Properties predicted by machine learning.

* Be4TiHfC4 [P2_1/m]: ML-DFT-r2SCAN formation energy per atom -0.49 eV atom⁻¹
* Sn4CdTe5 [Immm]: ML-r²SCAN+rVV10 formation energy per atom -0.29 eV atom⁻¹
* ScGd9O15 [P-1]: ML-DFT-r2SCAN formation energy per atom -3.75 eV atom⁻¹
* Th2B5 [C2/c]: ML-DFT-r2SCAN formation energy per atom -0.59 eV atom⁻¹